A fitted model's guesses for real and hypothetical materials (not calculations)

an ML model of a dielectric-dependent hybrid + spin-orbit coupling run on PbZrO3–LaSc0.75In0.25O3 heterointerface on KTaO3(001) (remark: this method failed a lab check) finished: conduction-band edge of LaSc0.75In0.25O3 above that of PbZrO3 = 2.58 eV
ML-DFT (r2SCAN) run on SrZn2 (P6/mmm), (0001) surface finished: work function Φ = 2.32 eV
ML-r²SCAN+rVV10 with HSE06 band edges run on CaF2 (110) covered by CuPd (110) finished: n-type barrier height = 4.78 eV
ML-r²SCAN+rVV10 with HSE06 band edges run on film of Sc5Si3 (10-10) on MgTe2O5 (010) (remark: this method failed a lab check) finished: n-type barrier height = 1.38 eV